Machine-learning estimates, not calculations

Calculations on O on the As site next to Ti at a Ga site in zinc-blende GaAs [F-43m] with ML-predicted HSE06 yield a binding energy (positive if they attract) (O_As(+1) + Ti_Ga(0) → O_As–Ti_Ga(+1)) of 0.53 eV.